Compound  Symmetry  Method  Remark  Result
SH$_4$GaPO$_4$·H$_2$O  Pmn2$_1$  ML-hybrid DFT (HSE06)  -  predicted band gap 6.5 eV
CrO$_2$(100) (P4$_2$/mnm)/Ir$_4$Si$_5$(001) (P2$_1$/m) junction  -  ML-r2SCAN+rVV10  this method failed a lab check  interfacial work of separation 3.1 J m-2
Cr(110) on NaTaO3(001) (orthorhombic perovskite structure)  -  ML-r2SCAN+rVV10 with HSE06 band edges  -  electron Schottky barrier 0.0 eV
Ta$_2$SbAs  P-6m2  ML-r2SCAN+rVV10  -  predicted band gap 0.0 eV
crystalline Hf$_3$NbN$_4$–SiO$_2$ interface  -  ML-DFT (r2SCAN)  a learned potential made the glass  work of adhesion W$_{ad}$ for rigid separation 0.6 J m-2
CaMgTi2O6  Pmc21  ML-DFT (r2SCAN)  -  r2SCAN electronic dielectric constant 5.3
Ba$_3$PdS$_5$  I4/mcm  ML-DFT (r2SCAN)  -  shear elastic modulus 22 GPa
Ca$_2$Cd$_2$ZrSi$_3$O$_{12}$  I4$_1$/acd  ML-DFT (r2SCAN)  -  bulk elastic modulus 145 GPa
RbAgAsSe$_3$  C2/m  ML-hybrid DFT (HSE06)  -  predicted band gap 1.2 eV
Hf3RuSn2Zn3  P-62m  ML-DFT (r2SCAN)  -  unscreened plasma frequency 2.3 eV
monolayer PdS2 on NbS2  -  ML-r2SCAN+rVV10 with HSE06 band edges  this method failed a lab check  electron Schottky barrier 1.7 eV
ScHfZrIn(212) surface  Pmmm  ML-DFT (r2SCAN)  -  workfunction 3.8 eV
Ca$_3$Rh$_2$(SO$_3$)$_6$  R3  ML-hybrid DFT (HSE06)  -  predicted band gap 3.4 eV
MgPt$_2$Zn$_4$  P4$_2$/mnm  ML-DFT (r2SCAN)  -  predicted band gap 0.0 eV
Sr$_6$Ni$_3$TeS$_2$O$_{18}$  R-3m  ML-r2SCAN+U  -  effective mass (holes) 3 m0
Mg$_3$Ta$_{14}$Se$_{24}$  Pmmm  ML-DFT (r2SCAN)  -  shear elastic modulus 48 GPa